ML estimates for possibly hypothetical materials (not calculations)

MgZnSi2P4 [P2221]; ML-r2SCAN+rVV10; bulk modulus B_0: 87 GPa
Rh2NbTa6 [C2/m, #12]; ML-r2SCAN; bulk modulus B_0: 225 GPa
IrLa2LiO6 [P1, #1]; ML-r2SCAN; bulk modulus B_0: 114 GPa
ZnCu2Mg6 [Immm, #71]; ML-r2SCAN; bulk modulus B_0: 54 GPa
Ac6Pr3Ga3C17 [C2/m]; ML-r2SCAN; bulk modulus B_0: 93 GPa
AgLaNa2O [C2, #5]; ML-r2SCAN; bulk modulus B_0: 33.0 GPa
ZnMgSe2 [I-42d, #122]; ML-r2SCAN; bulk modulus B_0: 56 GPa
Y6Ge2TeS3 [C2/m]; ML-r2SCAN; bulk modulus B_0: 78 GPa
CuSe [P4_2/m, #84]; ML-r2SCAN; bulk modulus B_0: 57 GPa
ZrPtCa2As4 [P2/m, #10]; ML-r2SCAN; bulk modulus B_0: 78 GPa
Ba3Au2 [R-3m]; ML-r2SCAN+rVV10; bulk modulus B_0: 17.7 GPa
SrZn3N2O8(OH)2 [R-3m]; ML-r2SCAN; bulk modulus B_0: 76 GPa
In4Mn7Zr7C15 [P2/m, #10]; ML-r2SCAN; bulk modulus B_0: 148 GPa
Mo3Co3Nb7N15 [R-3m, #166]; ML-r2SCAN; bulk modulus B_0: 287 GPa
ZnCd2O3 [P2_1/c, #14]; ML-r2SCAN+rVV10; bulk modulus B_0: 134 GPa
AlGaRu2Si [I4mm, #107]; ML-r2SCAN; bulk modulus B_0: 213 GPa